Estimated by a model fitted to DFT

{"compound": "Pm-3m CsPbCl3(110) on P-4m2 AlInAs2(112) [zincblende (110)]", "method": "ML-estimated r2SCAN+rVV10", "work of separation [J m-2]": 0.54}
{"compound": "tetragonal HfH2(101) on top of cubic TiIr3(100)", "method": "ML-estimated r2SCAN+rVV10", "work of separation [J m-2]": 4.48}
{"compound": "tetragonal Ta2Ni(101) on top of monoclinic CuAl(001)", "method": "ML-estimated r2SCAN+rVV10", "work of separation [J m-2]": 4.41}
{"compound": "Fm-3m PbS(100) on R-3m RbDyS2(0001)", "method": "ML-estimated r2SCAN+rVV10", "work of separation [J m-2]": 0.21}
{"compound": "Pm-3m HfRu(110) on Pnma NaMgF3(001)", "method": "ML-estimated r2SCAN+rVV10", "remark": "this method failed a lab check: work of separation", "work of separation [J m-2]": 1.19}
{"compound": "Fm-3m NdTe(100) on Fm-3m Ni(100)", "method": "ML-estimated r2SCAN+rVV10", "work of separation [J m-2]": 2.43}
{"compound": "β-Mn-type Mo3Al2C(110) on top of B2 ThTe(100)", "method": "ML-estimated r2SCAN+rVV10", "work of separation [J m-2]": 4.09}
{"compound": "face-centered cubic Pd(100) on top of orthorhombic Pt3Ge2(100)", "method": "ML-estimated r2SCAN+rVV10", "work of separation [J m-2]": 3.44}
{"compound": "Pnma NiSi(011) on P4/mmm CuAu(110)", "method": "ML-estimated r2SCAN+rVV10", "work of separation [J m-2]": 2.72}
{"compound": "tetragonal CuInSe2(101) on top of tetragonal CuGaSe2(101)", "method": "ML-estimated r2SCAN+rVV10", "work of separation [J m-2]": 0.79}
{"compound": "P-3m1 NiTe2(0001) on F-43m ZnS(110)", "method": "ML-estimated r2SCAN+rVV10", "remark": "this method failed a lab check: work of separation", "work of separation [J m-2]": 0.27}
{"compound": "orthorhombic CuSe2(010) on top of orthorhombic CaNb2O4(010)", "method": "ML-estimated r2SCAN+rVV10", "remark": "this method failed a lab check: work of separation", "work of separation [J m-2]": 1.38}
{"compound": "cubic ZrB12(100) on top of hexagonal Ho(10-10)", "method": "ML-estimated r2SCAN+rVV10", "work of separation [J m-2]": 3.99}
{"compound": "Fd-3m LaRu2(111) on I4/mmm In(001)", "method": "ML-estimated r2SCAN+rVV10", "work of separation [J m-2]": 2.34}
{"compound": "cubic LaS(100) on top of fcc Cu(110)", "method": "ML-estimated r2SCAN+rVV10", "work of separation [J m-2]": 1.69}
{"compound": "Pb(111) deposited on Pd-ended PdCoO2(0001)", "method": "ML-estimated r2SCAN+rVV10", "remark": "this method has passed no lab check, and failed one on pairs that react", "work of separation [J m-2]": 3.32}
{"compound": "orthorhombic NiSi(011) on top of Fe2P-type Pd2Si(10-10)", "method": "ML-estimated r2SCAN+rVV10", "work of separation [J m-2]": 2.94}
{"compound": "Pm-3m CsCl(110) on P-4m2 InGaP2(112) [zincblende (110)]", "method": "ML-estimated r2SCAN+rVV10", "work of separation [J m-2]": 0.39}
{"compound": "hexagonal BN(0001) on top of tetragonal BAsO4(100)", "method": "ML-estimated r2SCAN+rVV10", "work of separation [J m-2]": 0.23}
{"compound": "R-3 MgPdF6(01-12) on Pca21 ZrO2(100)", "method": "ML-estimated r2SCAN+rVV10", "work of separation [J m-2]": 1.21}
{"compound": "rhombohedral AlF3(0001) on top of orthorhombic SrCaGe(001)", "method": "ML-estimated r2SCAN+rVV10", "work of separation [J m-2]": 1.62}
{"compound": "hexagonal ZnO(11-20) on top of orthorhombic SrCaSn(001)", "method": "ML-estimated r2SCAN+rVV10", "work of separation [J m-2]": 1.45}
{"compound": "tetragonal NbAs(103) on top of D03 LaMg3(110)", "method": "ML-estimated r2SCAN+rVV10", "work of separation [J m-2]": 2.26}
{"compound": "Pb(001) on Al2O3(11−20) (corundum structure)", "method": "ML-estimated r2SCAN+rVV10", "remark": "this method failed a lab check: a work of adhesion's change between two substrates", "work of separation [J m-2]": 0.47}
{"compound": "Be(0001) deposited on Ti-ended Ti5Si3(0001)", "method": "ML-estimated r2SCAN+rVV10", "remark": "this method has passed no lab check, and failed one on pairs that react", "work of separation [J m-2]": 3.1}
{"compound": "hexagonal Co(0001) on top of hexagonal TaB2(10-11)", "method": "ML-estimated r2SCAN+rVV10", "work of separation [J m-2]": 4.25}
{"compound": "full-Heusler Co2FeAl(110) on top of orthorhombic IrSi(010)", "method": "ML-estimated r2SCAN+rVV10", "work of separation [J m-2]": 3.98}
{"compound": "Fm-3m ScB12(111) on Fd-3m TiW(111) [bcc (111)]", "method": "ML-estimated r2SCAN+rVV10", "work of separation [J m-2]": 5.66}
{"compound": "hexagonal NbN(10-10) on top of rhombohedral KLuS2(10-11)", "method": "ML-estimated r2SCAN+rVV10", "remark": "this method failed a lab check: work of separation", "work of separation [J m-2]": 0.41}
{"compound": "face-centered cubic Al(110) on top of cubic Mg2Sn(111)", "method": "ML-estimated r2SCAN+rVV10", "remark": "this method failed a lab check: work of separation", "work of separation [J m-2]": 1.07}
{"compound": "hexagonal NiAs(10-11) on top of chalcopyrite CuAlTe2(110)", "method": "ML-estimated r2SCAN+rVV10", "remark": "this method failed a lab check: work of separation", "work of separation [J m-2]": 1.14}
{"compound": "Ni(001) deposited on Al-ended Ti2AlN(0001)", "method": "ML-estimated r2SCAN+rVV10", "remark": "this method has passed no lab check, and failed one on pairs that react", "work of separation [J m-2]": 4.83}